At the ML-r2SCAN level, La3AlO6 (Cmc2_1, No. 36) (at a temperature of 300 K) shows a lattice thermal conductivity κl in the absence of isotopic disorder of 3.10 W/(m·K).

According to ML-r2SCAN+rVV10, Fm-3m CaF2(111) on Pmc21 AlGaN2(010) [wurtzite (10-10)] (remark: this method failed a lab check) has a work of separation per unit area of 0.94 J/m².

According to ML-r2SCAN+rVV10, Sn(100) on Bi2O3(010) (bismite structure) (remark: this method failed a lab check) has an interface separation energy of 0.45 J/m².

At the ML model of a learned potential level, amorphous As27Se64Te9 shows a ρ of 4.39 g/cm³.